Calculated results with some random noise added

## ordered Hf0.5Zr0.5O2 (space group Pc), (Y_Hf + N_O) complex, long-range-ordered alloy
approximate HSE06 results
remark: N_O–Y_Hf(+1) is lower with its parts further apart
pairing energy for N_O⁺² + Y_Hf⁻¹ -> (N_O–Y_Hf)⁺¹ (energy released on pairing): 0.18 eV

## wurtzite gallium nitride, (V_Ga + In_Ga) complex
approximate HSE06 results
remark: In_Ga–v_Ga can rearrange into a lower defect
pairing energy for In_Ga⁰ + V_Ga⁻¹ -> (In_Ga–V_Ga)⁻¹ (energy released on pairing): 0.07 eV

## corundum (aluminum oxide), (Si_Al + N_O) complex
approximate HSE06 results
pairing energy for neutral defects (energy released on pairing): 5.62 eV

## monoclinic gallium(III) oxide, (V_O + Mg_Ga) complex
approximate HSE06 results
pairing energy for Mg_Ga⁻¹ + V_O⁺² -> (Mg_Ga–V_O)⁺¹ (energy released on pairing): 0.32 eV

## m-hafnia, (Mg_Hf + Ca_Hf) complex
approximate HSE06 results
remark: the host may rearrange around Ca_Hf–Mg_Hf(0); the host may rearrange around Ca_Hf(0)
pairing energy for neutral defects (energy released on pairing): 0.82 eV

## rutile titanium dioxide (space group P42/mnm), (H_i + Ga_Ti) complex
approximate HSE06 results
remark: sensitive to the host's soft mode
pairing energy for Fermi level at the host's own trapped hole's level (energy released on pairing): -0.25 eV

## baddeleyite (zirconium dioxide), (Nb_Zr + Ga_Zr) complex
approximate HSE06 results
pairing energy for Ga_Zr⁰ + Nb_Zr⁺¹ -> (Ga_Zr–Nb_Zr)⁺¹ (energy released on pairing): -0.01 eV

## wurtzite aluminum nitride (space group P63mc), (Zr_Al + S_N) complex
approximate HSE06 results
pairing energy for S_N⁰ + Zr_Al⁻¹ -> (S_N–Zr_Al)⁻¹ (energy released on pairing): 0.93 eV

## β-Si3N4 (space group P63/m), Mg on Si's site next to O on N's site
approximate HSE06 results
pairing energy for Mg_Si⁻² + O_N⁺¹ -> (Mg_Si–O_N)⁻¹ (energy released on pairing): 2.48 eV

## 4H-silicon carbide (space group P63mc), (O_i + Mg_Si) complex
approximate HSE06 results
pairing energy for Mg_Si⁰ + O_i⁰ -> (Mg_Si–O_i)⁰ (energy released on pairing): 1.94 eV

## diamond cubic Si (space group Fd-3m), vacancy of Si next to interstitial F
approximate HSE06 results
pairing energy for neutral defects (energy released on pairing): 3.05 eV

## IGZO (space group P2/m), (V_Ga + Mg_Zn) complex, long-range-ordered alloy
approximate HSE06 results
remark: the host may rearrange around Mg_Zn–v_Ga(0); the host may rearrange around v_Ga(0); v_Ga can rearrange into a lower defect
pairing energy for Mg_Zn⁰ + V_Ga⁰ -> (Mg_Zn–V_Ga)⁰ (energy released on pairing): -0.05 eV

## molybdenite (molybdenum disulphide) (space group P63/mmc), (O_S + F_S) complex
approximate HSE06 results
pairing energy for n-type limit, E_F = E_c (energy released on pairing): 0.15 eV

## rhombohedral LAO, (V_Al + N_O) complex
approximate HSE06 results
pairing energy for N_O⁺³ + V_Al⁻² -> (N_O–V_Al)⁺¹ (energy released on pairing): 5.08 eV

## A-type lanthana, (Si_La + Ge_La) complex
approximate HSE06 results
pairing energy for Ge_La⁻³ + Si_La⁺¹ -> (Ge_La–Si_La)⁻² (energy released on pairing): 0.52 eV

## CuAu-I ordered In0.5Ga0.5As, (H_i + Be_Ga) complex, long-range-ordered alloy
approximate HSE06 results
pairing energy for neutral defects (energy released on pairing): 1.33 eV